Estimates, from a fitted model

For each compound: ML-estimated C44 [GPa]; ML-estimated shear modulus [GPa]; ML-estimated volume per atom [Å³]; ML-estimated bulk modulus B [GPa]; ML-estimated formation enthalpy [eV/atom]
Y0.9Pr0.1VO4: 46, 50.0, 13.52, 129, -3.19
YCo2Si: 69, 71, 15.30, 129, -0.61
ZnHg2Se2S: 17, 19.8, 25.2, 58, -0.45
CsKCl2: 5.3, 8.5, 34.9, 17.1, -2.28
YbAs0.99O0.01: 21, 33.2, 23.2, 86, -1.34
RuNi12: 130, 85, 11.14, 197, 0.01
LiCaMnF7: 30, 24.8, 12.25, 44.1, -3.20
Fe2Cu3RuPt3: 100, 72, 13.31, 200, -0.12
YAl2Rh2C: 64, 67, 15.00, 161, -0.81
Cu0.39Au0.61: 62, 36.3, 15.06, 166, -0.06
CaCd2: 22, 22.3, 25.7, 41.1, -0.32
Mg0.55Nb0.45PbO3: 71, 60, 12.96, 112, -2.19
RbPd: 7.8, 8.0, 32.7, 21.3, -0.02
Tb4Ge4H2O15: 50, 56, 12.27, 133, -2.73
KF0.2Br0.8: 6.3, 8.9, 32.4, 17.6, -2.17
Cs1.7K0.3RbNdBr6: 5.4, 6.4, 41.7, 13.0, -2.15